Compound & Symmetry & System & Theory & Surface energy [J/m2] \\
\hline
CuCd$_2$InS$_4$ & I-42m, No. 121 & (110)-oriented surface & ML-r²SCAN & 0.50 \\
Na$_3$HfTaGe$_3$O$_{12}$ & Cc, No. 9 & (11-1)-oriented surface & ML-r²SCAN & 1.14 \\
Li$_2$AgAsS$_4$ & I-4, No. 82 & (001)-oriented surface & ML-r²SCAN & 0.41 \\
TlAuBr$_6$ & P-1, No. 2 & (111)-oriented surface & ML-r2SCAN+rVV10 & 0.17 \\
Sc$_3$MgRh$_4$ & Im-3m, No. 229 & (321)-oriented surface & ML-r²SCAN & 2.01 \\
Sr$_2$YNbO$_6$ (strontium yttrium niobate) & Fm-3m, No. 225 & (100)-oriented surface & ML-r²SCAN & 1.06 \\
MgTeO$_2$F$_2$ & I4$_1$md, No. 109 & (100)-oriented surface & ML-r²SCAN & 0.55 \\
NbTiN & Pmn2$_1$, No. 31 & (130)-oriented surface & ML-r²SCAN & 2.54 \\